Surrogate-model predictions for real and hypothetical materials.

ML-r2SCAN meta-GGA run on Hf₂₄ZrGe₇O₆₄ [P4̄2m] finished: ΔE_f = -3.37 eV atom⁻¹